This document contains no calculations or measurements, only machine-learned estimates of what each named method would give. Some random noise has been added.

System: the Co(0001)/SiO2(0001) (quartz type) stack with 0.15 ML of Al between the layers (remark: this method failed a lab check: a work of adhesion's change between two substrates); functional: estimated r²SCAN+rVV10; separation energy per unit area (after relaxation, impurity kept on the side that minimizes the energy): about 0.56 J/m^2.
Note that the estimated HSE06 association energy (neutral defects, positive if bound) for the Fᵢ–Taᵢ complex in zinc-blende GaAs is about 1.65 eV.
For reference, the estimated r²SCAN interface segregation energy (referenced to the dopant inside the semiconductor, negative if the best interface site attracts it) for Mg at a site normally held by Ge at the buried interface of Ni3Ge (Cu3Au type)-covered Ge(001) (remark: an idealized interface) is -2.6 eV.
Note that the estimated HSE06 interstitial-to-cluster binding energy for interstitial Sc trapped by a dopant-vacancy complex of composition B2V in diamond cubic silicon (remark: all defects neutral) is 4.0 eV.
The estimated r²SCAN prediction for the work of adhesion (energy per area to part the interface into relaxed surfaces, leaving the impurity where the energy is lower) of the Sb(0001)/ruthenium diboride-type RuB2(110) interface with Cl at 1.38 monolayer coverage (remark: not checked against measurements) is 0.03 J/m^2.
Next is a Cu–Cu defect pair (Cu_i–Cu_In) in ZB indium(III) phosphide, where estimated HSE06 puts the binding energy (positive if they attract) (between neutral defects) at 1.1 eV.
Estimated HSE06 predicts the total binding energy (energy released on assembling the neutral cluster from isolated neutral defects) for a complex of one vacancy and one Ge and two C on adjoining lattice sites in diamond cubic Si (Fd-3m) to be about 1.8 eV.
The relaxed work of separation (cost per unit area of detaching the film, with the impurity on the more favourable face) for the Cu(111)/Si-terminated X1 oxyorthosilicate-type La2SiO5(010) stack with 3/4 ML of B between the layers (remark: not checked against measurements), according to estimated r²SCAN, is about 0.8 J/m^2.
For the interfacial dopant segregation energy for a single O interstitial at the interface of Mo3Ge on Si(110) (remark: an idealized interface), the estimated r²SCAN value is about -0.6 eV.
The table lists the estimated HSE06 binding energy (positive if they attract) (between neutral defects) for the copper-boron pair (Cu(Ge)–B(Si)) in zinc-blende Si0.5Ge0.5 (F-43m, chemically ordered alloy) as 0.3 eV.
The estimated r²SCAN functional places the interface segregation energy (referenced to the dopant inside the semiconductor, negative if the best interface site attracts it) for PtGe2 (CaCl2 type) on Si(001) with the Sc_i defect at the interface (remark: an idealized interface) at about -3.1 eV.
Result for S on a host lattice site at the buried interface of PdGe-covered Si(111) (remark: an idealized interface), estimated r²SCAN level, interfacial segregation energy: -1.6 eV.
Estimated HSE06 predicts the binding energy (positive if bound) for neutral pair from neutral constituents for a defect pair of oxygen-site selenium and sodium in an interstitial position (Se(O)–Na(i)) in sinoite (disilicon dinitride oxide) to be 0.1 eV.
Turning to the Zn(0001)-on-B-terminated CuAl2-type W2B(001) interface carrying a sheet density of 2.2e14 F atoms per cm² (remark: this method has passed no lab check, and failed one on pairs that react), the estimated r²SCAN+rVV10 relaxed separation energy per unit area amounts to 1.8 J/m^2.
For an overlayer of Sn(100) on rock salt-type VC(001) with 5.2 atoms of Cl per square nanometre at the buried interface (remark: not checked against measurements), we find the estimated r²SCAN relaxed work of separation (cost per unit area of detaching the film, with the impurity on the more favourable face) to be about 0.20 J/m^2.
